Surrogate-model predictions

[ML-estimated r²SCAN+rVV10] Pt₂Si (112)/NdSe (100): ideal work of separation = 2.1 J/m^2
[ML-estimated r²SCAN+rVV10] RbF (100)/BaH₂ (100): ideal work of separation = 0.4 J/m^2
[ML-estimated r²SCAN+rVV10] ScPt (110)/GaBO₃ (101̄1) (remark: this method failed a lab check: work of separation): ideal work of separation = 1.8 J/m^2
[ML-estimated r²SCAN+rVV10] AgMg (110) bonded to K-terminated KMgF₃ (001) (remark: this method failed a lab check: a work of adhesion's change between two substrates): ideal work of separation = 0.3 J/m^2
[ML-estimated r²SCAN+rVV10] TaNi₃ (001)/Pd₄S (100): ideal work of separation = 4 J/m^2
[ML-estimated r²SCAN+rVV10] Sb₂TeSe₂ (0001)/CaCrO₄ (100): ideal work of separation = 0.3 J/m^2
[ML-estimated r²SCAN+rVV10] hexagonal NbN (101̄0)/SrCl₂ (111) (remark: this method failed a lab check: work of separation): ideal work of separation = 0.3 J/m^2
[ML-estimated r²SCAN+rVV10] HfN (100)/Li₂Te (111) (remark: this method failed a lab check: work of separation): ideal work of separation = 0.7 J/m^2
[ML-estimated r²SCAN+rVV10] Pm-3m TmMg(110) on P63/mmc NiSb(10-10): ideal work of separation = 2.7 J/m^2
[ML-estimated r²SCAN+rVV10] Ag(111) on YAlO3(010) (orthorhombic perovskite structure) (remark: this method failed a lab check: a work of adhesion's change between two substrates): ideal work of separation = 1.4 J/m^2
[ML-estimated r²SCAN+rVV10] Y₂C₃ (100)/Yb (100): ideal work of separation = 1.9 J/m^2
[ML-estimated r²SCAN+rVV10] Cmcm SrSn(010) on Fm-3m ScB12(111): ideal work of separation = 2.2 J/m^2
[ML-estimated r²SCAN+rVV10] R3m MoS2(0001) on P-43m Cu3TaS4(110): ideal work of separation = 0.4 J/m^2
[ML-estimated r²SCAN+rVV10] SrSn (010)/hexagonal NbN (101̄0): ideal work of separation = 1.3 J/m^2
[ML-estimated r²SCAN+rVV10] Ir₃Si (101)/HoHg (110): ideal work of separation = 3.6 J/m^2
[ML-estimated r²SCAN+rVV10] NiSi (011)/V₂O₅ (001) (remark: this method failed a lab check: work of separation): ideal work of separation = 1.4 J/m^2
[ML-estimated r²SCAN+rVV10] Y₃Ge₅ (011)/FeNi (100): ideal work of separation = 3 J/m^2
[ML-estimated r²SCAN+rVV10] MgPdF₆ (112̄0)/Zn₂SnO₄ (001) [spinel (100)]: ideal work of separation = 1.1 J/m^2
[ML-estimated r²SCAN+rVV10] TaB (010)/LiZnN (110) (remark: this method failed a lab check: work of separation): ideal work of separation = 3.9 J/m^2
[ML-estimated r²SCAN+rVV10] Hf (0001)/hexagonal CdSe (0001)B (remark: this method failed a lab check: work of separation): ideal work of separation = 2.8 J/m^2
[ML-estimated r²SCAN+rVV10] YbHg (110)/HoAs (100): ideal work of separation = 1.5 J/m^2
[ML-estimated r²SCAN+rVV10] La₂Zr₂O₇ (110)/RbCaF₃ (110): ideal work of separation = 0.8 J/m^2
[ML-estimated r²SCAN+rVV10] Fm-3m Co(111) on F-43m ScNiSb(110) (remark: this method failed a lab check: work of separation): ideal work of separation = 2.9 J/m^2
[ML-estimated r²SCAN+rVV10] BaS₃ (101)/YF₃ (101): ideal work of separation = 0.7 J/m^2